Rough figures, taken from calculations and perturbed at random

formula; symmetry; case; theory; remark; result
corundum (Al2O3); -; complex of a nitrogen-on-oxygen substitution and an yttrium-on-aluminum substitution (N_O–Y_Al); approximate DFT-HSE06; -; E_b for neutral defects (positive if bound) 0.3 eV
α-quartz SiO2; P3221; C on O's site next to interstitial Li; approximate DFT-HSE06; C_O–Li_i(+1) is lower with its parts further apart; (0/+1) charge transition level above the VBM 3.05 eV
monoclinic Ga2O3; -; complex of a sulfur-on-oxygen substitution and a tin-on-gallium substitution (S_O–Sn_Ga); approximate DFT-HSE06; "S_O–Sn_Ga(+5) may not be converged; S_O(+4) may not be converged; the host may rearrange around S_O(+4)"; E_b for (S_O–Sn_Ga)^{•••••} from S_O^{••••} + Sn_Ga^{•} (positive if bound) -1.85 eV
GaN; -; complex of a magnesium-on-gallium substitution and a gallium vacancy (Mg_Ga–V_Ga); approximate DFT-HSE06; Mg_Ga–v_Ga can rearrange into a lower defect; (−2/−1) charge transition level above the VBM 1.52 eV
HfO2; Pca21; F on O's site next to N on O's site; approximate DFT-HSE06; -; E_b for neutral defects (positive if bound) 3.84 eV
4H-SiC; -; complex of interstitial hydrogen and interstitial hydrogen (H_i–H_i); approximate DFT-HSE06; -; E_b for (H_i–H_i)′′ from H_i′ + H_i′ (positive if bound) -0.61 eV
AlN; -; complex of a calcium-on-aluminum substitution and a zinc-on-aluminum substitution (Ca_Al–Zn_Al); approximate DFT-HSE06; -; E_b for (Ca_Al–Zn_Al)′′ from Ca_Al′ + Zn_Al′ (positive if bound) -0.71 eV